Machine-learning estimates for possibly hypothetical materials (not simulated directly)

Crystal  Space group  System  Functional  Energy required to interchange two atoms on nearby lattice sites [eV]
TaFeRuIn  F-43m  Ru/In site exchange, charge: 0  ML-r2SCAN meta-GGA  1.7